La2Ni2SnP in P-6m2 was studied in ML-HSE06, where its estimated VBM–CBM gap equals 0.00 eV.
Within ML-HSE06, Na16Ga4SnS12 in I23 is found to have an estimated VBM–CBM gap of 2.55 eV.
Within ML-HSE06, C₁₆H₁₆ in #118 is found to have an estimated VBM–CBM gap of 5.08 eV.
Mn₂CrTi₃(PO₄)₆ in #146 was studied in ML-HSE06, where its estimated VBM–CBM gap equals 1.55 eV.